Surrogate-model predictions

ML-predicted r2SCAN+rVV10 run on rhombohedral RbYS2(0001) covered by hexagonal WN(0001) (remark: this method failed a lab check: work of separation) finished: work of separation = 0.82 J/m²